Task: estimate the ML-r2SCAN+rVV10 result for TiAl (101) bonded to TiSi2 (111) (C54 type) (remark: this method failed a lab check).
Answer: work of separation (WoS) 3.15 J m⁻²

Q: What does ML-r2SCAN meta-GGA give for the (100) face of Ti3ZrC4 (space group Cmmm, orthorhombic)?
A: The E_vac − E_F is 4.39 eV.

Q: What does ML-HSE06 hybrid DFT give for Sn3Al3Y3Nd2Te5 (space group Pmmm, orthorhombic) (remark: 4f levels left out)?
A: The estimated bandgap is 0.00 eV.

Q: What does ML-r2SCAN+rVV10 with HSE06 band edges give for NaBr (100) (Fm-3m) deposited on Sr4As2O (110) (I4/mmm)?
A: The ΔE_v (NaBr relative to Sr4As2O) is -3.59 eV.

Q: What does ML-r2SCAN meta-GGA give for the (211) surface of UH8C6O6 (space group P-1)?
A: The ionization potential is 7.12 eV.

Task: estimate the ML-r2SCAN+rVV10 result for 1L-TiS3 in contact with Au (100).
Answer: unrelaxed work of separation W_sep 0.71 J m⁻²

Q: What does ML-r2SCAN meta-GGA give for Ca4ErBTa2O12 (space group P2_1, monoclinic) (remark: 4f levels left out)?
A: The estimated bandgap is 4.50 eV.

Task: estimate the ML-r2SCAN meta-GGA result for Au2Pt7 (space group P-3m1, trigonal).
Answer: compression modulus 241 GPa